1. CsErZn$_2$Si$_2$O$_8$ (space group P2$_1$), (111) surface: ML-r²SCAN (remark: 4f levels left out) E$_{vac}$ − E$_{VBM}$ 5.69 eV
2. LiSr$_4$B$_3$N$_6$ (space group Im-3m), (310) surface: ML-r²SCAN E$_{vac}$ − E$_{VBM}$ 2.68 eV
3. LuWO$_4$ (space group P2/c), (11-1) surface: ML-r2SCAN+U+rVV10 E$_{vac}$ − E$_{VBM}$ 4.77 eV
4. MgZnO$_2$ (space group I-42d), (110) surface: ML-r²SCAN E$_{vac}$ − E$_{VBM}$ 5.89 eV